Machine-learning estimates for materials that may not exist (not calculations).

Within ML-r2SCAN and r2SCAN+rVV10, Ga2 S1 Si1 in I-42d, No. 122 is found to have a static dielectric constant κ of 13.6.
amorphous W0.71Mo0.29 was studied in ML-r²SCAN (remark: a learned potential made the glass), where its formation energy per atom equals 0.40 eV per atom.
Fd-3m MgAl2O4(100) on P4/nmm LaSF(001) was studied in ML-r2SCAN+rVV10 with HSE06 band edges, where its hole barrier from the film into the substrate equals -1.83 eV.
Within ML-r2SCAN with HSE06 band edges, a Eu contact on ZnO(000-1) (remark: this method failed a lab check) is found to have an n-SBH of -0.11 eV.